Estimates, from a fitted model

Furthermore, CsMgSb (P6_3/mmc, hexagonal) exhibits an ML-estimated coefficient of thermal conductivity of 0.014 W/(cm K).
# room-temperature ML-estimated thermal conductivity κ for HfO3Rb2
value = '1.39 W/(m K)'
Exercise 4. Use the fact that the ML-estimated formation energy of LaSn2 is -0.71 eV/atom.
Using AsBF4Li2MnO3? Its ML-estimated bulk modulus B is 54 GPa.
Lab notebook, p. 12: In0.86Cu1.14Se2.7, ML-estimated bandgap = 0.02 electron volts
We note that Sr5Ta1.3Nb2.7O15 has an ML-estimated static dielectric constant of 35.9.
Chapter 3 focuses on GeLi2MgO4, with an ML-estimated refractive index of 1.66.
GeBr3.6I0.4 is described by an ML-estimated band gap energy of 3.27 eV.